# Estimates from a network trained on simulations for known or invented materials

Li2PO3Cl [Pnma] by ML-DFT (r2SCAN) → mean phonon frequency 443 cm-1
GdTa7O19 [P-6c2] by ML-r2SCANh, of the electrons alone, at long wavelengths → refractive index 2.18